Q: What does ML-r2SCAN+rVV10 give for a film of CsCl-type YAg(100) on rhombohedral In6WO12(11-20) (remark: this method failed a lab check)?
A: The interface separation energy is 3.88 J/m².

Q: What does ML-r2SCAN+rVV10 give for a film of tetragonal NbRu(110) on cubic MgAg(111) (remark: this method failed a lab check)?
A: The interface separation energy is 2.86 J/m².